- tetragonal intermetallic Ti$_4$CuZn$_3$ (space group P4/mmm): ML-r²SCAN elastic modulus c$_{44}$ 101.7 GPa
- triclinic intermetallic Mn$_4$Ir (space group P1): ML-r²SCAN elastic modulus c$_{44}$ 71.9 GPa
- tetragonal intermetallic In$_3$Ga$_4$ (space group I4/mmm): ML-r²SCAN elastic modulus c$_{44}$ 4.7 GPa
- tetragonal Pd$_6$Bi$_3$Cu$_2$In$_2$La$_{10}$ (space group P4/mbm): ML-r²SCAN elastic modulus c$_{44}$ 25.9 GPa
- monoclinic lanthanum actinium oxide (La$_{15}$AcO$_{24}$) (space group C2): ML-r²SCAN elastic modulus c$_{44}$ 47.6 GPa
- orthorhombic TiSiAs (space group Pnma): ML-r²SCAN elastic modulus c$_{44}$ 98.7 GPa
- triclinic barium calcium cobalt oxide (BaCa$_3$Co$_4$O$_{12}$) (space group P1): ML-r2SCAN+U elastic modulus c$_{44}$ 23.9 GPa
- tetragonal magnesium vanadium rhodium boride (Mg$_2$VRh$_5$B$_2$) (space group P4/mbm): ML-r²SCAN elastic modulus c$_{44}$ 92.8 GPa
- Sr2Ir3RhSi4 (space group P-4m2): ML-r²SCAN elastic modulus c$_{44}$ 70.3 GPa
- rhombohedral rubidium tungsten fluoride (RbWF$_6$) (space group R$\bar{3}$): ML-r2SCAN+U elastic modulus c$_{44}$ 9.7 GPa
- KAu2Si17 (space group Fd-3m): ML-r²SCAN elastic modulus c$_{44}$ 56.4 GPa
- La6CaTe2 (space group P-62m): ML-r2SCAN+rVV10 elastic modulus c$_{44}$ 26.9 GPa
- orthorhombic intermetallic CrRhZn$_3$ (space group Cmcm): ML-r²SCAN elastic modulus c$_{44}$ 78.7 GPa
- rhombohedral intermetallic Ca$_2$Tm$_5$Ga$_5$Pd$_4$ (space group R3m): ML-r²SCAN elastic modulus c$_{44}$ 33.7 GPa
- Hf3Ta3Nb2Ga2W2 (space group P4/mmm): ML-r²SCAN elastic modulus c$_{44}$ 70.8 GPa
- cubic intermetallic LuIn$_2$ (space group Fd$\bar{3}$m): ML-r²SCAN elastic modulus c$_{44}$ 37.2 GPa
- Mg3BeTe4 (space group P-43m): ML-r2SCAN+rVV10 and r2SCAN elastic modulus c$_{44}$ 21.8 GPa
- trigonal Al$_3$Si$_3$NO$_6$ (space group P3m1): ML-r²SCAN elastic modulus c$_{44}$ 57.3 GPa
- triclinic Ni$_5$FeTaH$_6$O$_{12}$ (space group P1): ML-r2SCAN+U elastic modulus c$_{44}$ 50.2 GPa
- cubic scandium iridium oxide (Sc$_3$IrO) (space group Pm$\bar{3}$m): ML-r²SCAN elastic modulus c$_{44}$ 43.5 GPa
- Ca3Zr14In33Ga6 (space group Cm): ML-r²SCAN elastic modulus c$_{44}$ 47.0 GPa
- rhombohedral La$_2$Pd$_6$BAl (space group R$\bar{3}$m): ML-r²SCAN elastic modulus c$_{44}$ 33.4 GPa
- tetragonal intermetallic Y$_3$La$_2$Sn (space group P4/mmm): ML-r²SCAN elastic modulus c$_{44}$ 34.4 GPa
- Y2Sc4C3Bi3 (space group C2/c): ML-r²SCAN elastic modulus c$_{44}$ 37.9 GPa